Learned estimates of DFT results (not calculations)

compound  symmetry  method  hole mass [m_e]
Ba4Sr2As3PO12  C2/m  ML-r²SCAN  5.6
CuPt2S4  P2/m  ML-r²SCAN  0.84
arsenopyrite-type FeAsTe  -  ML-r²SCAN  2.57
Na17Nd11Bi8O36  Cm  ML-r2SCAN+rVV10  1.78
PoTe2  C2/m  ML-r2SCAN+rVV10  0.217
Ba3V2NbO9  C2/m  ML-r2SCAN+U  2.64
Rb5IO6  P-1  ML-r²SCAN  14.1
N14H14Se2  P21/c  ML-r2SCAN+rVV10  7.0
ZnAl2O2Se2  P1  ML-r2SCAN+rVV10  1.11
NH4RuAsO4·H2O  Pnma  ML-r2SCAN+rVV10  7.1
Be15Cr2O18  P-31m  ML-r2SCAN+U  11.9
C2H5O5As  P212121  ML-r2SCAN+rVV10  11.5
CsGe  I41/acd  ML-r²SCAN  1.34
Sr2AlUO6  Fm-3m  ML-r2SCAN+U  14.6
Mn2Pb4SF11  P-43m  ML-r2SCAN+U  9.7
KPuVCl6  P-31c  ML-r2SCAN+U  33
Ba3SrMg2Al4As8  P3m1  ML-r2SCAN+rVV10  0.63
K2RaNb2O7  I4/mmm  ML-r²SCAN  3.5
AgPO3  R3  ML-r²SCAN  5.5
ZrGeSSe3  Cmc21  ML-r2SCAN+rVV10  0.61
K5Mo4SbO16  P21212  ML-r²SCAN  17.2
C10H20ClNO3  Cc  ML-r2SCAN+rVV10  16.9
H7C3SN3O2  P41  ML-r2SCAN+rVV10  8.1
SrZn(SeO3)2  P21/c  ML-r²SCAN  7.1